Properties predicted by machine learning for real and hypothetical materials (not simulated directly)

Ba2 Ga4 Pt3 Zn1 (P4̄2₁m, #113)
functional: ML-DFT (r2SCAN)
unscreened plasma frequency: 4.2 eV

VMo2Mn5B2 (P4/mbm)
functional: ML-DFT (r2SCAN)
unscreened plasma frequency: 2.7 eV

Ag16 As4 Ga1 Sb1 (P3̄m1, #164)
functional: ML-DFT (r2SCAN)
unscreened plasma frequency: 4.1 eV

RbSr2Ti6OsO9 (R3)
functional: ML-r2SCAN+U
unscreened plasma frequency: 1.5 eV

YAuIn (P-62m)
functional: ML-DFT (r2SCAN)
ħω_p (r²SCAN): 3.4 eV

Al2 Bi3 Pb1 Y8 (P2₁/m, #11)
functional: ML-DFT (r2SCAN)
unscreened plasma frequency: 1.5 eV

Ag6Al (I4/mmm)
functional: ML-DFT (r2SCAN)
unscreened plasma frequency: 7.7 eV

Mo1 N5 Ti4 Zr4 (P4mm, #99)
functional: ML-DFT (r2SCAN)
unscreened plasma frequency: 3.9 eV

Hf6 Mn1 Si2 (P6̄2m, #189)
functional: ML-DFT (r2SCAN)
unscreened plasma frequency: 2.5 eV

Al2 Cu1 Sc2 (C2/m, #12)
functional: ML-DFT (r2SCAN)
unscreened plasma frequency: 3.0 eV

Li12 Na3 Zn4 (Im3̄, #204)
functional: ML-r2SCAN+U
unscreened plasma frequency: 4.6 eV

Al1 La1 Ru1 (P6̄, #174)
functional: ML-DFT (r2SCAN)
unscreened plasma frequency: 2.6 eV

Ba1 Ga3 Ir1 (Imma, #74)
functional: ML-DFT (r2SCAN)
unscreened plasma frequency: 1.8 eV

Bi3 In3 S8 (R3̄m, #166)
functional: ML-r2SCAN+rVV10
unscreened plasma frequency: 2.6 eV

Mn2FeZn (P3121)
functional: ML-DFT (r2SCAN)
unscreened plasma frequency: 2.1 eV

Hf1 Mn1 Zn2 (P2, #3)
functional: ML-DFT (r2SCAN)
unscreened plasma frequency: 2.8 eV

Ag2 Ir1 Sr8 (C2/m, #12)
functional: ML-r2SCAN+rVV10
unscreened plasma frequency: 2.1 eV

Cu2 La4 Pd9 Zn17 (I4mm, #107)
functional: ML-DFT (r2SCAN)
unscreened plasma frequency: 3.7 eV

LaAg2Ga3 (P6/mmm)
functional: ML-DFT (r2SCAN)
unscreened plasma frequency: 5.0 eV

ordered Mo₀.₅W₀.₅Al (P4mm, #99)
functional: ML-DFT (r2SCAN)
unscreened plasma frequency: 3.7 eV

Cu1 Mn7 Sb2 (I4/mmm, #139)
functional: ML-DFT (r2SCAN)
unscreened plasma frequency: 2.8 eV

Ba1 Cr1 Mo1 (I4mm, #107)
functional: ML-DFT (r2SCAN)
unscreened plasma frequency: 2.4 eV

Ag1 Hf6 Mg2 (C2/m, #12)
functional: ML-DFT (r2SCAN)
unscreened plasma frequency: 2.8 eV

Al31 Co21 Mg1 Na1 Ru7 (Cm, #8)
functional: ML-DFT (r2SCAN)
unscreened plasma frequency: 2.4 eV